# Estimates from a network trained on simulations for materials that may not exist

[ML-r2SCAN+rVV10 shifted to the HSE06 gap] LaBrCl2 (P2_1/m): estimated blueshift of the absorption onset from the bandgap = 0.136 eV
[ML-r2SCAN+rVV10 shifted to the HSE06 gap] Ba2P12SeS30O (P-1): estimated blueshift of the absorption onset from the bandgap = 0.109 eV
[ML-r2SCAN+rVV10 shifted to the HSE06 gap] C14F13Br2NO2Se (P-1): estimated blueshift of the absorption onset from the bandgap = 0.062 eV
[ML-r2SCAN+rVV10 shifted to the HSE06 gap] GdLuBr2Cl12 (P4mm): estimated blueshift of the absorption onset from the bandgap = 0.233 eV
[ML-r2SCAN+U shifted to the HSE06 gap] GdAlTiO5 (P-1): estimated blueshift of the absorption onset from the bandgap = 0.155 eV
[ML-r2SCAN shifted to the HSE06 gap] Ba3Eu2Ge2B2O13 (Pbcn): estimated blueshift of the absorption onset from the bandgap = 0.022 eV
[ML-r2SCAN+rVV10 shifted to the HSE06 gap] Na2PdI2Br4 (C2): estimated blueshift of the absorption onset from the bandgap = 0.244 eV
[ML-r2SCAN+rVV10 shifted to the HSE06 gap] calcium palladium nitride (Ca3PdN2) (Cmcm): estimated blueshift of the absorption onset from the bandgap = 0.071 eV
[ML-r2SCAN+rVV10 shifted to the HSE06 gap] CrGaTe2Se2O6 (Cmc2_1): estimated blueshift of the absorption onset from the bandgap = 0.211 eV
[ML-r2SCAN+U shifted to the HSE06 gap] CoS(PO4)F (Cc): estimated blueshift of the absorption onset from the bandgap = 0.100 eV
[ML-r2SCAN shifted to the HSE06 gap] cadmium tin phosphide (Cd7SnP16) (P1): estimated blueshift of the absorption onset from the bandgap = 0.312 eV
[ML-r2SCAN+rVV10 shifted to the HSE06 gap] Mg6AsP2I3 (C2/m): estimated blueshift of the absorption onset from the bandgap = 0.525 eV
[ML-r2SCAN shifted to the HSE06 gap with spin–orbit coupling] francium ytterbium chloride (FrYbCl3) (Pm-3m): estimated blueshift of the absorption onset from the bandgap = 0.265 eV
[ML-r2SCAN+rVV10 shifted to the HSE06 gap] Na8AlIn7Ag8Cl48 (C2): estimated blueshift of the absorption onset from the bandgap = 0.025 eV
[ML-r2SCAN+U shifted to the HSE06 gap] Ca2NbVO6 (P-1): estimated blueshift of the absorption onset from the bandgap = 0.761 eV
[ML-r2SCAN+rVV10 shifted to the HSE06 gap] C38H30Cl2O2P2Pb (P-1): estimated blueshift of the absorption onset from the bandgap = 0.053 eV
[ML-r2SCAN shifted to the HSE06 gap] strontium manganese oxide (Sr26MnO27) (Fm-3m): estimated blueshift of the absorption onset from the bandgap = 0.918 eV
[ML-r2SCAN shifted to the HSE06 gap] strontium tungsten oxide (Sr11W4O23) (P1): estimated blueshift of the absorption onset from the bandgap = 0.194 eV
[ML-r2SCAN+rVV10 shifted to the HSE06 gap] cesium actinium bismuth sulfide (Cs3Ac2BiS6) (C2/m): estimated blueshift of the absorption onset from the bandgap = 0.208 eV
[ML-r2SCAN+rVV10 shifted to the HSE06 gap] AgY(IO3)4 (Cc): estimated blueshift of the absorption onset from the bandgap = 0.077 eV
[ML-r2SCAN+rVV10 shifted to the HSE06 gap] barium scandium indium selenide (Ba3Sc8In4Se21) (C2/m): estimated blueshift of the absorption onset from the bandgap = 0.406 eV
[ML-r2SCAN shifted to the HSE06 gap] actinium palladium selenide (Ac8Pd9Se12) (I-42d): estimated blueshift of the absorption onset from the bandgap = 0.154 eV
[ML-r2SCAN+rVV10 shifted to the HSE06 gap] TeSeO2F8 (Pnma): estimated blueshift of the absorption onset from the bandgap = 0.122 eV
[ML-r2SCAN+rVV10 shifted to the HSE06 gap] Mn12As3NTe6 (Cm): estimated blueshift of the absorption onset from the bandgap = 0.205 eV